# Values estimated by a neural network (not simulated directly)

CuPd(110)–BaF₂(110) interface by ML-r2SCAN+rVV10 with HSE06 band edges => n-SBH 4.18 eV
Pd(111)–GaN(112̄0) interface by ML-r2SCAN+rVV10 with HSE06 band edges => n-SBH 1.61 eV
In(101)–BaWO₄(001) interface by ML-r2SCAN+rVV10 with HSE06 band edges => n-SBH 1.84 eV
Ru(0001)–α-cristobalite-structured SiO₂(001) interface by ML-r2SCAN+rVV10 with HSE06 band edges => n-SBH 3.56 eV
Hf(0001)–Pb-ended PbTiO₃(100) interface by ML-r2SCAN+rVV10 with HSE06 band edges => n-SBH 0.53 eV
Os(0001) on SrF2(111) (fluorite structure) by ML-r2SCAN+rVV10 with HSE06 band edges => n-SBH 3.80 eV
TiAl(101)–Ca-ended CaSnO₃(010) interface by ML-r2SCAN+rVV10 with HSE06 band edges => n-SBH -0.05 eV
Sn(100)–Y₂Si₂O₇(110) interface by ML-r2SCAN+rVV10 with HSE06 band edges => n-SBH 2.50 eV
Pt(111)–Ta₃N₅(011) interface by ML-r2SCAN+rVV10 with HSE06 band edges => n-SBH 0.57 eV
Zr(0001)–Al-ended LiAlO₂(101) interface by ML-r2SCAN+rVV10 with HSE06 band edges => n-SBH 2.36 eV
Ir(111) on MgF2(101) (rutile structure) by ML-r2SCAN+rVV10 with HSE06 band edges => n-SBH 4.03 eV
RuAl(110)–HfSiO₄(100) interface by ML-r2SCAN+rVV10 with HSE06 band edges => n-SBH 2.71 eV
Re(0001) on BaO(001) (rock salt structure) by ML-r2SCAN+rVV10 with HSE06 band edges => n-SBH 0.95 eV
TiN(001)–LaOBr(001) interface by ML-r2SCAN+rVV10 with HSE06 band edges => n-SBH 0.48 eV
CuPd(110)–baddeleyite-structured HfO₂(001) interface by ML-r2SCAN+rVV10 with HSE06 band edges => n-SBH 2.03 eV
CuAu(101)–SnO₂(110) interface by ML-r2SCAN+rVV10 with HSE06 band edges => n-SBH -0.11 eV
W(110)–zinc blende-structured SiC(110) interface by ML-r2SCAN+rVV10 with HSE06 band edges => n-SBH 0.52 eV
Mg(0001)–YTaO₄(010) interface by ML-r2SCAN+rVV10 with HSE06 band edges => n-SBH 0.63 eV
Ta(110)–Sc₂Si₂O₇(111) interface by ML-r2SCAN+rVV10 with HSE06 band edges => n-SBH 1.85 eV
Ti(0001) on MgTiO3(0001) (ilmenite structure) by ML-r2SCAN+rVV10 with HSE06 band edges => n-SBH 0.49 eV
Zn(0001) on NaF(001) (rock salt structure) by ML-r2SCAN+rVV10 with HSE06 band edges => n-SBH 3.72 eV
Tl(0001)–SrF₂(111) interface by ML-r2SCAN+rVV10 with HSE06 band edges => n-SBH 3.02 eV
Cd(0001)–MgCO₃(101̄4) interface by ML-r2SCAN+rVV10 with HSE06 band edges => n-SBH 2.33 eV
Al(111) on Sr-ended SrZrO3(101) (orthorhombic perovskite structure) by ML-r2SCAN+rVV10 with HSE06 band edges => n-SBH 0.88 eV
Cu₃Au(111)–α-cristobalite-structured SiO₂(111) interface by ML-r2SCAN+rVV10 with HSE06 band edges => n-SBH 4.91 eV
TiAl(101)–YF₃(111) interface by ML-r2SCAN+rVV10 with HSE06 band edges => n-SBH 3.29 eV
Pd(111)–Sr-ended SrHfO₃(010) interface by ML-r2SCAN+rVV10 with HSE06 band edges => n-SBH 3.20 eV
Pd(111)–LiNbO₃(112̄0) interface by ML-r2SCAN+rVV10 with HSE06 band edges => n-SBH 1.40 eV
NiAl(110)–Ti-ended PbTiO₃(100) interface by ML-r2SCAN+rVV10 with HSE06 band edges => n-SBH 0.55 eV
CuPd(110)–CaO(001) interface by ML-r2SCAN+rVV10 with HSE06 band edges => n-SBH 3.01 eV
W(110) on Ga2O3(11−20) (corundum structure) by ML-r2SCAN+rVV10 with HSE06 band edges => n-SBH 0.45 eV